Rough figures, taken from calculations and perturbed at random.

In the case of interfacial As-site O in the In<sub>0.5</sub>Al<sub>0.5</sub>As/In<sub>0.5</sub>Ga<sub>0.5</sub>As(001) heterostructure (1.44×10¹⁴ per cm²), the interfacial segregation energy relative to bulk In<sub>0.5</sub>Ga<sub>0.5</sub>As from approximate HSE06 is -1.1 eV.
Approximate r²SCAN | substitutional Sc on the Al or Ga site at the Al<sub>0.5</sub>Ga<sub>0.5</sub>As/GaAs(001) heterointerface (1.56×10¹⁴ per cm²) | interfacial segregation energy relative to bulk GaAs | -0.10 eV
System: substitutional Be on the Al or Ga site at the Al<sub>0.25</sub>Ga<sub>0.75</sub>N/GaN(0001) heterointerface (2.85×10¹⁴ per cm²); functional: approximate HSE06; interfacial segregation energy relative to bulk Al<sub>0.25</sub>Ga<sub>0.75</sub>N: -0.03 eV.
With approximate r²SCAN, the interfacial segregation energy relative to bulk GaAs for substitutional Zn on the Ga or In site at the In<sub>0.25</sub>Ga<sub>0.75</sub>As/GaAs(001) heterointerface (0.78×10¹⁴ per cm²) is -0.1 eV.
Approximate r²SCAN predicts the interfacial segregation energy relative to bulk In<sub>0.25</sub>Ga<sub>0.75</sub>As for interfacial As-site S in the In<sub>0.25</sub>Ga<sub>0.75</sub>As/GaAs(001) heterostructure (0.78×10¹⁴ per cm²) to be 0.0 eV.
The entry for Zn substituting for Si at the interface between GaP and the Si(001) substrate (1.69×10¹⁴ per cm²) records the approximate HSE06 impurity energy at the interface relative to the Si interior as -1.0 eV.
Approximate r²SCAN puts the interfacial segregation energy relative to bulk In<sub>0.5</sub>Ga<sub>0.5</sub>P for Mg in place of Al, Ga or In at the interface of In0.5Al0.5P on In0.5Ga0.5P(001) (0.78×10¹⁴ per cm²) at 0.02 eV.
The approximate r²SCAN functional places the impurity energy at the interface relative to the Ge interior for Ga replacing Ge or Si at the interface between Ge and the Si(001) substrate (1.69×10¹⁴ per cm²) at about 0.1 eV.
